Estimates, from a fitted model

Columns: ML-estimated thermal expansion coefficient [10⁻⁶/K]; ML-estimated coefficient of thermal conductivity [W/(m K)]; ML-estimated highest zone-center phonon frequency [cm⁻¹]
Cr2Se3F24: 26.9 1.15 850
Ga0.73Mn0.27: 18.2 14.6 260
Tb2Sb2SO5: 11.7 2.06 650
CaGeO2: 12.6 3.52 650
strontium lithium iron fluoride SrLiFeF6 (P-31c, trigonal): 15.5 2.61 570
Ca4NaTa3O12: 10.8 1.87 880
nickel zinc oxide Ni0.1Zn0.9O (Fm-3m, cubic): 8.8 7.2 580
BaHg2GeCl2O12: 20.9 1.06 1100
Fe0.87Mn0.13: 12.2 36.6 310
calcium magnesium nitride Ca2MgN2: 12.5 4.84 560
CuGe2As3: 8.1 6.0 280
PdCo0.75Zn0.25O2: 8.0 15.3 660
beryllium silver phosphide BeAgP: 13.8 4.10 500
strontium lutetium oxide SrLu2O4: 10.8 2.58 630
RuAu2: 11.6 42.3 190
Ag0.75Yb0.25: 19.2 60 160
tantalum aluminum fluoride Ta2AlF13: 21.0 1.57 830
gallium bismuth antimonide Ga2BiSb: 6.2 7.5 220
intermetallic Co0.2Pt0.8: 11.4 45.5 200
Cr2SO6: 7.3 7.3 1200
La0.97Yb0.03BO3: 10.7 3.36 1300
GaClO: 15.5 6.4 770
intermetallic ZrPb3 (Pm-3m, cubic): 19.5 18.3 120
cobalt scandium oxide CoSc2O4: 8.3 6.8 670
S3Tl2: 20.7 0.74 390
cadmium germanide CdGe (Pbca, orthorhombic): 17.9 13.6 190
Sr0.84Ca0.16CO3: 22.3 1.13 1600
sodium iron cobalt oxide Na0.98Fe0.25Co0.75O2: 11.7 5.6 580
intermetallic Al(FeHf)2: 10.0 8.2 350
zirconium barium nitride ZrBa0.71N0.29: 12.1 3.74 410
intermetallic Mg0.1Cd0.9: 30.4 53 170
TiYSn (P4/nmm): 11.0 9.0 240